Output of a DFT surrogate for possibly hypothetical materials (not first-principles results)

When Mg2NiRh3Ir4 (space group P-4m2, no. 115) is calculated with ML-r2SCAN, the d(log moment)/d(log volume) is 4.69.
When BaCr2Se4 (space group Fd-3m, no. 227) is calculated with ML-r2SCAN, the d(log moment)/d(log volume) is 0.42.
We ran ML-r2SCAN on Sc4ZnNi (space group P4/mmm) and found that its d(log moment)/d(log volume) is 0.09.
We ran ML-r2SCAN on Mn5Pd2Mo (space group I4/mmm, no. 139) and found that its d(log moment)/d(log volume) is 0.69.
We ran ML-r²SCAN+U on CrSb2O5C (space group Pmn21) and found that its d(log moment)/d(log volume) is 0.10.
We ran ML-r2SCAN on FeTe5Al4 (space group P4/mmm, no. 123) and found that its d(log moment)/d(log volume) is 0.34.
We ran ML-r²SCAN+rVV10 on KCe2S6 (space group Immm, no. 71) and found that its d(log moment)/d(log volume) is 0.30.
When YMn2SiN (space group Cmcm, no. 63) is calculated with ML-r2SCAN, the d(log moment)/d(log volume) is 1.27.
We ran ML-r²SCAN+U on Cr3O4 (space group Cmcm, no. 63) and found that its d(log moment)/d(log volume) is 0.26.
We ran ML-r2SCAN on Y3Cr9Si7Sb (space group Cmmm, no. 65) and found that its d(log moment)/d(log volume) is 1.31.
We ran ML-r2SCAN on Ni3Cu2Ge (space group Cmmm, no. 65) and found that its d(log moment)/d(log volume) is 4.25.
We ran ML-r²SCAN+rVV10 on Se6Br10EuN3O11P2 (space group C2/c) and found that its d(log moment)/d(log volume) is 0.04.
We ran ML-r2SCAN on VNiN (space group Pnma, no. 62) and found that its d(log moment)/d(log volume) is 6.49.
We ran ML-r²SCAN+U on CaMnF6 (space group Fm-3m, no. 225) and found that its d(log moment)/d(log volume) is 0.09.
When V2AuPd (space group R-3m) is calculated with ML-r2SCAN, the d(log moment)/d(log volume) is 2.59.
When Sr2Mo2O7 (space group R3m) is calculated with ML-r²SCAN+U, the d(log moment)/d(log volume) is 0.53.